formula, theory, shortest distance across [Å]
SrBi2O4 (100)/silicon carbide (100) [F-43m] interface, ML-r²SCAN+rVV10, 1.5
indium nitride (10-10)/boron suboxide (0001) interface, ML-r²SCAN+rVV10, 1.5
"La3TaO7 (110)/copper (110) interface, coincidence cell 2", ML-r²SCAN+rVV10, 1.9
potassium chloride (100)/barium oxide (100) interface, ML-r²SCAN+rVV10, 2.9
Cmc21 MoP2(010) on P-4m2 HgCdTe2(001) [zincblende (100)], ML-r²SCAN+rVV10, 2.6
V6C5 (0001)/tantalum triselenide (001) interface, ML-r²SCAN+rVV10, 2.2
Cmcm TiSi2(001) on P-3m1 Mg3Nb6O11(0001), ML-r²SCAN+rVV10, 2.1
Sr3GeO (100)/xenon (110) interface, ML-r²SCAN+rVV10, 3.5